{"compound": "MnRuC", "space_group": "C222_1", "method": "ML-r2SCAN", "energy of formation [eV per atom]": 0.06}
{"compound": "amorphous Si59Zn22Na19", "method": "ML-r2SCAN", "remark": "a learned potential made the glass", "formation energy [eV/atom]": 0.11}
{"compound": "amorphous SiO2-La2O3-ZrO2 (molar ratio 69.3:13.6:17)", "method": "ML-r2SCAN", "remark": "a learned potential made the glass", "static dielectric constant": 10.4}
{"compound": "body-centered tetragonal In(101)/trigonal La2O2S(0001)", "method": "ML-r2SCAN+rVV10", "remark": "this method failed a lab check", "work of separation [J/m²]": 0.58}
{"compound": "amorphous SnO2-GeO2-MgO (molar ratio 57:35:8)", "method": "ML-r2SCAN+rVV10", "remark": "a learned potential made the glass", "density [g/cm³]": 5.62}
{"compound": "a-SiO2/(Ba,Lu)Ox/a-HfO2 (Ba:Lu = 50:50 in the interlayer)", "method": "ML-r2SCAN", "remark": "a learned potential made the glass; this method failed a lab check; the HfO2 is largely crystalline", "threshold shift [V]": -0.869}
{"compound": "FePd3", "space_group": "Pm-3m", "method": "ML-r2SCAN", "mean linear thermal expansion at 300 K [ppm/K]": 13.0}
{"compound": "Sn(100) on YOF(0001) (rhombohedral oxyfluoride structure)", "method": "ML-r2SCAN+rVV10 with HSE06 band edges", "electron barrier [eV]": 3.10}
{"compound": "amorphous SiO2-SrO-Na2O (molar ratio 75.9:17.1:7)", "method": "ML-r2SCAN+rVV10", "remark": "a learned potential made the glass", "density [g/cm³]": 2.72}
{"compound": "monolayer SnS on TaC(100)", "method": "ML-r2SCAN+rVV10", "unrelaxed work of separation [J/m²]": 0.83}
{"compound": "Cmcm TiSi2(010) on I41/amd HfSiO4(101), fit 2", "method": "ML-r2SCAN+rVV10 with HSE06 band edges", "remark": "this method failed a lab check", "electron barrier [eV]": 2.81}
{"compound": "In0.375Ga0.625As/In0.375Al0.5625Ga0.0625As on In0.3125Ga0.6875As(001)", "method": "ML-HSE06+SOC", "remark": "this method failed a lab check", "electron barrier from the first layer into the second [eV]": 0.57}